Estimates, from a fitted model

# ML-estimated bandgap [electronvolts]; ML-estimated Debye temperature [K]
AgBaLuS<sub>3</sub> = 2.55 243
AlBaO<sub>5</sub>Ta = 4.35 400
Cd<sub>5</sub>Mg<sub>6</sub>S<sub>22</sub>Te<sub>3</sub>Zn<sub>2</sub> = 2.41 277
Ba<sub>2</sub>GeS<sub>3</sub>Se = 2.84 205
Co0.24Ni0.76O = 3.47 565
In<sub>0.34</sub>Ga<sub>0.66</sub>N = 2.20 519
WSe1.77Te0.23 = 1.49 227
Ag<sub>0.3</sub>Li<sub>1.7</sub>GePbO<sub>4</sub> = 3.42 315